La4Rh3 on CdTe(001) | ML-r²SCAN with HSE06 band edges (remark: this method failed a lab check) | electron barrier -0.2 eV
Ga1 La2 Ni1 O6 [P2$_1$/c] | ML-r²SCAN+U | formation energy -2.8 eV/atom
Ba1 I6 Na2 Ni1 [P2$_1$] | ML-DFT-r2SCAN | electronic permittivity 4.2
MgGe3C2N2 [R-3m] | ML-DFT-r2SCAN | formation energy -0.1 eV/atom
Al0.375Ga0.625As/In0.9375Ga0.0625Sb0.5P0.5 on GaSb(001) | ML-HSE06 + spin-orbit coupling (remark: this method failed a lab check) | electron barrier from the first layer into the second 0.0 eV
Fm-3m NdSe(100) on F-43m CdS(100) | ML-r²SCAN+rVV10 with HSE06 band edges (remark: this method failed a lab check; 4f levels left out) | electron barrier -0.2 eV
Ca1 Mo16 Te44 [R$\bar{3}$], neutral tellurium vacancy, under tellurium-rich conditions | ML-DFT-r2SCAN | formation energy 1.3 eV
Ag3 C1 O4 [C2/c], neutral oxygen vacancy, under oxygen-rich conditions | ML-DFT-r2SCAN | formation energy 1.9 eV
Pb (111) contact to monolayer arsenene | ML-r²SCAN+rVV10 | unrelaxed work of separation 0.4 J/m²
O6 Si2 V1 [C2] | ML-r²SCAN+U | formation energy -2.8 eV/atom
C3 Ca4 Ge1 [P6$_3$/mmc] | ML-DFT-PBEsol | phonon-limited resistivity at 300 K 40 μΩ cm
dicalcium stannide [I4/mmm] | ML-DFT-r2SCAN | formation energy -0.7 eV/atom